Surrogate-model predictions for possibly hypothetical materials (not calculations).

ML-r²SCAN+rVV10 run on Hf2TiNi6O9 (Cmm2) finished: plasma energy = 1.48 eV
ML-HSE run on BaSn2O5 (No. 1), (001) surface, from the bulk band edges finished: ionization potential = 6.31 eV
ML-r²SCAN+rVV10 run on Sn(100)/NbN(110) interface (remark: this method failed a lab check) finished: ideal work of separation = 2.03 J m⁻²
ML-r²SCAN run on YFeCo (No. 187) finished: plasma energy = 2.76 eV